Properties predicted by machine learning for real and hypothetical materials

Formula & Space group & Case & Functional & Result \\
\hline
Sc2MgPd3 & P-3m1 & (10-10) surface plane & an ML model of the study of adsorption in HSE06+D4 (starting from r²SCAN's structures) & energy of adsorption of NH3 from the D4-corrected HSE06 hybrid functional -1.11 eV \\
CsAlO2 & Fd-3m & (331) surface plane & ML-DFT (r2SCAN) & DFT-r2SCAN adsorption energy of atomic hydrogen -0.68 eV \\